Machine-learning estimates, not calculations

Formula	Functional	Remark	Result
Fd-3m TiW(110) [bcc (110)] on Pbam Ru5Si3(110)	estimated r2SCAN+rVV10	-	interface separation energy 5.13 J m-2
Ca$_2$Si(100) (Pnma) with a PdSb$_2$(100) (Pa-3) overlayer	estimated r2SCAN+rVV10	this method failed a lab check: work of separation	interface separation energy 1.39 J m-2
TiSi$_2$(010) (Cmcm) with a LuS(100) (Fm-3m) overlayer	estimated r2SCAN+rVV10	-	interface separation energy 2.06 J m-2
GaS(0001) (P6$_3$/mmc) with a TiAl$_3$(101) (I4/mmm) overlayer	estimated r2SCAN+rVV10	this method failed a lab check: work of separation	interface separation energy 0.6 J m-2
HfMo$_2$(111) (Fd-3m) with a Nb(111) (Im-3m) overlayer	estimated r2SCAN+rVV10	-	interface separation energy 5.19 J m-2
I-4 ZnGa2Te4(100) on R-3m CuAlO2(01-12)	estimated r2SCAN+rVV10	-	interface separation energy 0.31 J m-2
BaCl$_2$(100) (Pnma) with a TeO$_2$(101) (P4$_1$2$_1$2) overlayer	estimated r2SCAN+rVV10	-	interface separation energy 0.6 J m-2
BaSiO$_3$(001) (P2$_1$2$_1$2$_1$) with an IrO$_2$(101) (P4$_2$/mnm) overlayer	estimated r2SCAN+rVV10	this method failed a lab check: work of separation	interface separation energy 1.26 J m-2
SiO$_2$(101) (P4$_1$2$_1$2) with a LiPd(0001) (P-6m2) overlayer	estimated r2SCAN+rVV10	this method failed a lab check: work of separation	interface separation energy 2.98 J m-2
YPt$_3$(111) (Pm-3m) with a Sc$_2$C(0001) (P-3m1) overlayer	estimated r2SCAN+rVV10	-	interface separation energy 3.72 J m-2
CoAl(110)/In$_2$O$_3$(110) (bixbyite structure)	estimated r2SCAN+rVV10	this method failed a lab check: a work of adhesion's change between two substrates	work of interfacial separation per unit area 2.06 J m-2
Nb$_2$Se(001) (C2/m) with a LiTl(110) (Pm-3m) overlayer	estimated r2SCAN+rVV10	-	interface separation energy 1.02 J m-2
Mo$_3$B$_2$(201) (P4/mbm) with a ScSb(100) (Fm-3m) overlayer	estimated r2SCAN+rVV10	-	interface separation energy 2.24 J m-2
MoO$_3$(100) (Pnma) with a NbRu(110) (P4/mmm) overlayer	estimated r2SCAN+rVV10	this method failed a lab check: work of separation	interface separation energy 2.42 J m-2
Au(100) (Fm-3m) with a Po(100) (Pm-3m) overlayer	estimated r2SCAN+rVV10	-	interface separation energy 1.31 J m-2
PdSi(101) (Pnma) with a TiTe$_2$(0001) (P-3m1) overlayer	estimated r2SCAN+rVV10	-	interface separation energy 0.88 J m-2
TaN(11-20) (P-6m2) with a Nb$_5$Si$_3$(110) (I4/mcm) overlayer	estimated r2SCAN+rVV10	-	interface separation energy 3.69 J m-2
Pm-3m FeRh(100) on I4/mcm Zr2Ni(211)	estimated r2SCAN+rVV10	-	interface separation energy 4.08 J m-2
P-3m1 CaMg2Sb2(0001) on P4mm BaTiO3(110)	estimated r2SCAN+rVV10	-	interface separation energy 1.1 J m-2
Co(0001) (P6$_3$/mmc) with an YGa$_2$(0001) (P6/mmm) overlayer	estimated r2SCAN+rVV10	-	interface separation energy 3.18 J m-2
Sr(001) on TiSi(210) (FeB structure)	estimated r2SCAN+rVV10	this method has passed no lab check, and failed one on pairs that react	work of interfacial separation per unit area 1.53 J m-2
TlI(010) (Cmcm) with a TaSi$_2$(10-11) (P6$_4$22) overlayer	estimated r2SCAN+rVV10	this method failed a lab check: work of separation	interface separation energy 0.6 J m-2
NbIr$_3$(100) (Pm-3m) with a TiSe(10-10) (P6$_3$/mmc) overlayer	estimated r2SCAN+rVV10	-	interface separation energy 3.28 J m-2
NdPt$_2$(111) (Fd-3m) with a Ti$_3$SiC$_2$(0001) (P6$_3$/mmc) overlayer	estimated r2SCAN+rVV10	-	interface separation energy 4.23 J m-2